At the ML-DFT-r2SCAN level, Ge1 Mn2 Se4 (space group Pnma, #62) shows a c$_{v}$ at 298 K of 0.334 J/g·K.
According to ML-DFT-r2SCAN, Ta5Ge3Cu (space group P63/mcm) has a c$_{v}$ at 298 K of 0.179 J/g·K.
According to ML-DFT-r2SCAN, Pd3 Y1 (space group P6$_{3}$/mmc, #194) has a c$_{v}$ at 298 K of 0.235 J/g·K.
According to ML-DFT-r2SCAN, As3 Rb1 (space group I4/mcm, #140) has a c$_{v}$ at 298 K of 0.306 J/g·K.
According to ML-DFT-r2SCAN, Ba1 O5 Sr1 Y2 (space group Pbam, #55) has a c$_{v}$ at 298 K of 0.396 J/g·K.
At the ML-DFT-r2SCAN level, Zn3P2S8 (space group P-4n2) shows a c$_{v}$ at 298 K of 0.541 J/g·K.
According to ML-DFT-r2SCAN, F1 H1 Hg1 (space group P4/nmm, #129) has a c$_{v}$ at 298 K of 0.254 J/g·K.
According to ML-DFT-r2SCAN, Bi1 K1 Mn1 O6 (space group P2$_{1}$, #4) has a c$_{v}$ at 298 K of 0.436 J/g·K.
According to ML-DFT-r2SCAN, Ag3TaSe2S2 (space group Cmm2) has a c$_{v}$ at 298 K of 0.258 J/g·K.
According to ML-DFT-r2SCAN, Ag1 In1 La1 (space group P6$_{3}$mc, #186) has a c$_{v}$ at 298 K of 0.204 J/g·K.
According to ML-DFT-r2SCAN, Co4B3 (space group Pnma) has a c$_{v}$ at 298 K of 0.493 J/g·K.
According to ML-r2SCAN+U, Ca1 Ir1 Mn1 O6 (space group P$\bar{3}$1c, #163) has a c$_{v}$ at 298 K of 0.425 J/g·K.
According to ML-r2SCAN+rVV10, Cs6 Ga4 K3 Na1 P8 Rb2 (space group P$\bar{1}$, #2) has a c$_{v}$ at 298 K of 0.347 J/g·K.
At the ML-r2SCAN+rVV10 level, Ag1 In3 Se7 Sn1 (space group P6$_{3}$, #173) shows a c$_{v}$ at 298 K of 0.256 J/g·K.
At the ML-DFT-r2SCAN level, Be10 O32 Ta8 Ti1 (space group P2$_{1}$, #4) shows a c$_{v}$ at 298 K of 0.396 J/g·K.
At the ML-DFT-r2SCAN level, NaLiPt2F12 (space group P-1) shows a c$_{v}$ at 298 K of 0.503 J/g·K.
At the ML-r2SCAN+rVV10 level, Ag2 B2 S1 Te3 (space group C2, #5) shows a c$_{v}$ at 298 K of 0.265 J/g·K.
According to ML-r2SCAN+rVV10, Rb2LiAlAs2 (space group Ibam) has a c$_{v}$ at 298 K of 0.391 J/g·K.
According to ML-DFT-r2SCAN, H1 N4 Sc4 (space group I4/m, #87) has a c$_{v}$ at 298 K of 0.677 J/g·K.
At the ML-DFT-r2SCAN level, Pt5 Rh1 Zr2 (space group Pbam, #55) shows a c$_{v}$ at 298 K of 0.153 J/g·K.
According to ML-DFT-r2SCAN, Be2 Ge1 Nd2 O7 (space group P$\bar{4}$2$_{1}$m, #113) has a c$_{v}$ at 298 K of 0.428 J/g·K.
According to ML-r2SCAN+rVV10, Ag1 Sr1 Te3 Y1 (space group Cmcm, #63) has a c$_{v}$ at 298 K of 0.219 J/g·K.
According to ML-DFT-r2SCAN, Ga2 Mo1 O6 (space group P$\bar{3}$1m, #162) has a c$_{v}$ at 298 K of 0.506 J/g·K.
At the ML-DFT-r2SCAN level, B3 Ba1 Mg4 (space group P4/mmm, #123) shows a c$_{v}$ at 298 K of 0.614 J/g·K.
At the ML-DFT-r2SCAN level, Br1 Ca4 H1 N2 (space group R$\bar{3}$m, #166) shows a c$_{v}$ at 298 K of 0.611 J/g·K.
According to ML-DFT-r2SCAN, Al1 Mn1 S7 Sc3 (space group P6$_{3}$, #173) has a c$_{v}$ at 298 K of 0.604 J/g·K.
At the ML-DFT-r2SCAN level, Al2Ge2O7 (space group C2/c) shows a c$_{v}$ at 298 K of 0.593 J/g·K.
At the ML-r2SCAN+U level, F6 Mn1 Y2 (space group P$\bar{1}$, #2) shows a c$_{v}$ at 298 K of 0.581 J/g·K.
According to ML-r2SCAN+rVV10, Ga2 Se2 Te2 Zn1 (space group P$\bar{1}$, #2) has a c$_{v}$ at 298 K of 0.268 J/g·K.
According to ML-r2SCAN+rVV10, MgFe2Te4 (space group P-42m) has a c$_{v}$ at 298 K of 0.258 J/g·K.
At the ML-r2SCAN+rVV10 level, YO (space group P63/mmc) shows a c$_{v}$ at 298 K of 0.400 J/g·K.
According to ML-DFT-r2SCAN, La1 Li1 Te2 (space group P2$_{1}$/c, #14) has a c$_{v}$ at 298 K of 0.237 J/g·K.